Machine-learning estimates, not calculations

Calculations on the nearest-neighbour pair of the Te-on-O substitution and the Mo-on-Hf substitution in HfO2 [Pca21] with ML-estimated HSE06 yield an equilibrium binding energy at the host's own trapped hole's level of -1.9 eV.
With ML-r2SCAN, we obtain for interstitial S carrying total charge 0 in HfZrO4 [Pc] (ordered ferroelectric) a migration enthalpy of 0.84 eV.
Calculations on a Ti_Zr substitution beside substitutional Mo on the Zr sublattice in m-ZrO2 with ML-HSE06 yield a binding energy (positive if they attract) (Mo_Zr(0) + Ti_Zr(-1) → Mo_Zr–Ti_Zr(-1)) of 0.07 eV.
With ML-estimated HSE06, we obtain for Nb replacing an Al atom beside Mg in place of one Al atom in θ-Al2O3 a binding energy in the neutral charge state of 4.41 eV.
Calculations on the nearest-neighbour configuration of the Fe interstitial and In at a site normally held by Ge in rutile GeO2 with ML-predicted HSE06 yield a binding energy of the complex formed via In_Ge(-1) + Fe_i(+1) → In_Ge–Fe_i(0) of 0.59 eV.
Calculations on substitutional Na on the C sublattice diffusing with a C vacancy in the +1 charge state in 3C-SiC with ML-HSE06 yield a migration barrier of 5.01 eV.
With ML-predicted HSE06, we obtain for Te on Ge's site next to interstitial N in diamond-cubic Ge a binding energy (positive if they attract) (Fermi level at the valence band's top) of 0.28 eV.
With ML-HSE06, we obtain for interstitial Si next to interstitial vanadium (V, which isn't a vacancy) in diamond cubic Si [Fd-3m] an E_b for Siᵢ× + vanadiumᵢ× → (Siᵢ-vanadiumᵢ)× (energy released on pairing) of 2.46 eV.